Surrogate-model predictions

We ran estimated r²SCAN+rVV10 on P4mm BaTiO3(100) on Pnma PrScO3(101) and found that its work of separation is 2.52 J/m². When cubic GaSb (110) on orthorhombic ThSe2 (100) is calculated with estimated r²SCAN+rVV10, the work of separation is 0.36 J/m².